# Surrogate-model predictions for real and hypothetical materials (not simulated directly)

Q: What does ML-r2SCAN+rVV10 with HSE06 band edges give for a Se_Cd center in MgCd3Se4 (P-43m, #215) (remark: further charges may be stable)?
A: The transition level above valence band (+1/0) is 0.63 eV.

Task: estimate the ML-r2SCAN with HSE06 band edges result for Al on Ni's site in Ni2P2O7 (C2/c) (remark: further charges may be stable).
Answer: transition level above valence band (+1/0) 4.34 eV

Task: estimate the ML-HSE06 hybrid DFT result for an Al_Mg center in MgZnSe2 (Cm, #8) (remark: further charges may be stable).
Answer: transition level above valence band (+1/0) 2.97 eV

Q: What does ML-HSE06 hybrid DFT give for a Na_Zn center in Ba2ZnO3 (C2/c, #15) (remark: further charges may be stable)?
A: The transition level above valence band (+1/0) is 0.37 eV.

Q: What does ML-DD-RSH-CAM give for a K_Ba center in Ba2GeO4 (P2_1/c, #14) (remark: further charges may be stable)?
A: The transition level above valence band (+1/0) is 1.59 eV.

Q: What does ML-r2SCAN with HSE06 band edges give for a Gd_W center in Ba2SrWO6 (I-4, #82) (remark: further charges may be stable; 4f levels left out)?
A: The transition level above valence band (+1/0) is 1.17 eV.

Q: What does ML-DD-RSH-CAM give for F on O's site in Pa2O5 (Pnma) (remark: further charges may be stable)?
A: The transition level above valence band (+1/0) is 4.17 eV.

Task: estimate the ML-r2SCAN with HSE06 band edges result for a Co_Sc center in YScO2Se (P2_1/m, #11) (remark: further charges may be stable).
Answer: transition level above valence band (+1/0) 0.24 eV

Q: What does ML-DD-RSH-CAM give for a Sn_Ga center in AgGaSiTe4 (I-4, #82) (remark: further charges may be stable)?
A: The transition level above valence band (+1/0) is 1.17 eV.

Q: What does ML-HSE06 hybrid DFT give for a Ge_In center in CuIn3P2Se2 (P-4m2, #115) (remark: further charges may be stable)?
A: The transition level above valence band (+1/0) is 0.85 eV.

Q: What does ML-HSE06 hybrid DFT give for a v_Se center in Na2In3AuSe6 (I-4, #82) (remark: further charges may be stable)?
A: The transition level above valence band (+1/0) is 0.57 eV.

Q: What does ML-DD-RSH-CAM give for a Se_O center in Pd(NO3)2 (P2_1/c, #14) (remark: further charges may be stable)?
A: The transition level above valence band (+1/0) is 1.49 eV.

Task: estimate the ML-HSE06 hybrid DFT result for an Al_Be center in MgBeTe2 (I-42d, #122) (remark: further charges may be stable).
Answer: transition level above valence band (+1/0) 2.65 eV

Task: estimate the ML-r2SCAN with HSE06 band edges result for a Si_Al center in Cs3RbAl4F16 (Cmmm, #65) (remark: further charges may be stable).
Answer: transition level above valence band (+1/0) 7.38 eV

Task: estimate the ML-r2SCAN with HSE06 band edges result for a Sb_Al center in AlSbO4 (I4_1md, #109) (remark: further charges may be stable).
Answer: transition level above valence band (+1/0) 3.07 eV

Q: What does ML-r2SCAN with HSE06 band edges give for a v_N center in Sr2MgC6O6N6 (R-3, #148) (remark: further charges may be stable)?
A: The transition level above valence band (+1/0) is 3.15 eV.